Surrogate-model predictions

## orthorhombic Cu3Sn(001) on rhombohedral NiS(11-20)
estimated r²SCAN+rVV10 results
work of separation per unit area: 1.44 J m-2

## α-Ti3AlC2(0001) on rutile RuO2(101)
estimated r²SCAN+rVV10 results
work of separation per unit area: 5.6 J m-2

## hexagonal WC(10-10) on L12 CuAu3(111)
estimated r²SCAN+rVV10 results
work of separation per unit area: 2.5 J m-2

## cementite-type Cr3C(001) on trigonal CaSb2O6(10-11)
estimated r²SCAN+rVV10 results
remark: this method failed a lab check: work of separation
work of separation per unit area: 3.36 J m-2

## SiO2(100) (P41212) on tetragonal InGaP2(100) [zincblende (110)]
estimated r²SCAN+rVV10 results
work of separation per unit area: 1.79 J m-2

## P21212 Pd7Se4(010) on Pnma ZrPtGe(001)
estimated r²SCAN+rVV10 results
work of separation per unit area: 2.69 J m-2

## hexagonal Ni3N(11-21) on orthorhombic Ag3Sn(001)
estimated r²SCAN+rVV10 results
work of separation per unit area: 2.47 J m-2

## cubic RhSi(111) on tetragonal Bi2O2Se(112)
estimated r²SCAN+rVV10 results
remark: this method failed a lab check: work of separation
work of separation per unit area: 1.72 J m-2

## orthorhombic Ti6Ge5(011) on tetragonal NbAs(101)
estimated r²SCAN+rVV10 results
work of separation per unit area: 2.86 J m-2

## chalcopyrite CuAlTe2(110) on rhombohedral Ca2PI(10-14)
estimated r²SCAN+rVV10 results
work of separation per unit area: 0.67 J m-2

## I41/a SrMoO4(101) on P4/nmm BiOCl(001)
estimated r²SCAN+rVV10 results
work of separation per unit area: 0.26 J m-2

## Nb(110) on Co-ended CoSi(111) (FeSi structure)
estimated r²SCAN+rVV10 results
remark: this method has passed no lab check, and failed one on pairs that react
interface separation energy: 4.27 J m-2